Estimates, from a fitted model

# ML-estimated band gap [eV]; ML-estimated dielectric constant ε_∞
CuSb2(CrO4)2(OH)2, 2.25, 4.2
Na1.9Tl0.1S, 2.49, 3.6
RbLiSiHgTe4, 1.31, 6.9
Tl3TaTe4, 1.21, 10
Cs0.8Rb0.2NaS, 3.26, 3.5
Cs2Sn0.93In0.08I5.92 (Fm-3m), 1.22, 4.7
Tl2PdSe2, 0.42, 14
Li2Co4S7, 0.51, 11
Na5As(S2Cl)2, 3.01, 3.3
Ba(AlSe2)2, 4.19, 4.8
Li8Se0.99S0.01N2, 2.75, 4.6
NaSc(TeO3)2, 4.21, 3.7
K2SiO2(OH)2·4H2O (P-1), 6.34, 2.2
Nd3GaCuSe7, 1.82, 7.3
Cs2CaAs4O12, 4.83, 2.7
Cs2Sn2Br1.2I1.8Cl3 (Pm-3m), 1.91, 5.3
RbYSe2, 3.23, 4.9
La0.01Zn0.99O, 3.28, 3.7
Ba4TiSb4, 0.59, 10
ZnGaAlS4 (I-4), 4.00, 5.0
Cs4BiSb3Se7, 1.01, 7.0
EuS0.9Se0.1, 1.73, 5.8
RbNb3(TiO6)2, 3.19, 4.5
K3Ta3B2O10.8S1.2, 3.42, 3.8
Ba4Fe0.08In1.92Te2Se5, 1.71, 6.2
Li3P0.1Sb0.9, 1.53, 7.3
Sb2.05As0.95S2, 1.01, 16
Cd0.05Zn0.95S, 3.52, 5.1
PrSc(FeO3)2, 1.91, 5.3
Br2ClLiO2, 3.14, 3.4
CsZn0.44W1.56O6, 3.75, 3.7
CrCd0.4Ca0.6O4, 2.37, 4.0